Estimated by a model fitted to DFT

crystal, theory, remark, work of separation (WoS) [J m-2]
film of Al(100) [Fm-3m] on NdGa₂(10-12) [P6/mmm], ML-predicted r²SCAN+rVV10, -, 1.99
Fm-3m YH2(111) on Fm-3m K2Se(111), ML-predicted r²SCAN+rVV10, this method failed a lab check: work of separation, 0.24
film of ZrTe₃(001) [P2₁/m] on SrHfO₃(001) [Pnma], ML-predicted r²SCAN+rVV10, this method failed a lab check: work of separation, 0.45
film of Pr₂O₂Te(101) [I4/mmm] on GeS(100) [Pnma], ML-predicted r²SCAN+rVV10, -, 0.46
film of TmAu(111) [Pm-3m] on Cr(111) [Im-3m], ML-predicted r²SCAN+rVV10, -, 2.81
film of AlB₂(10-12) [P6/mmm] on Zr₂Si(211) [I4/mcm], ML-predicted r²SCAN+rVV10, -, 3.64
film of CuAlO₂(01-12) [R-3m] on ZrO₂(100) [Pca2₁], ML-predicted r²SCAN+rVV10, -, 1.05
film of RbAgO(110) [I4/mmm] on RbLaSe₂(11-20) [R-3m], ML-predicted r²SCAN+rVV10, -, 0.5
Pm-3m HoHg(100) on Cmce Ga(111), ML-predicted r²SCAN+rVV10, -, 2.67
film of V₃Si(110) [Pm-3n] on TiC(100) [Fm-3m], ML-predicted r²SCAN+rVV10, -, 3.84
film of TaP(001) [I4₁md] on NbGa₃(112) [I4/mmm], ML-predicted r²SCAN+rVV10, -, 4.46
P63/mmc Dy(10-11) on R-3c Ni3C(01-12), ML-predicted r²SCAN+rVV10, -, 3.93
Fm-3m Cu(111) on P63/mmc BaAgSb(0001), ML-predicted r²SCAN+rVV10, this method failed a lab check: work of separation, 0.82
film of TaTe₂(20-1) [C2/m] on Ti₂GaC(0001) [P6₃/mmc], ML-predicted r²SCAN+rVV10, -, 2.29
film of TaC(100) [Fm-3m] on Ta₃Al₂C(100) [P4₁32], ML-predicted r²SCAN+rVV10, -, 3.46
R-3m RbDyO2(0001) on P63/mmc InGaO3(10-10), ML-predicted r²SCAN+rVV10, -, 0.74
P4/mmm MnIr(101) on I41md NbAs(101), ML-predicted r²SCAN+rVV10, -, 3.25
film of NiGe(001) [Pnma] on SrZn₂As₂(10-11) [P-3m1], ML-predicted r²SCAN+rVV10, this method failed a lab check: work of separation, 1.13
film of NbRh₃(111) [Pm-3m] on Pd₃Sn(111) [Pm-3m], ML-predicted r²SCAN+rVV10, -, 4.22
film of InSe(0001) [P-6m2] on Li₂CeN₂(0001) [P-3m1], ML-predicted r²SCAN+rVV10, -, 0.39
C2/m BiSe2(100) on Pm-3m UO3(100), ML-predicted r²SCAN+rVV10, -, 0.61
film of Ir₄Si₅(001) [P2₁/m] on PtTe(0001) [R-3m], ML-predicted r²SCAN+rVV10, -, 1.1
film of Bi(01-12) [R-3m] on Zr₅Al₃C(10-11) [P6₃/mcm], ML-predicted r²SCAN+rVV10, -, 2.11
film of Y₄C₅(100) [Pbam] on ErAs(100) [Fm-3m], ML-predicted r²SCAN+rVV10, -, 1.08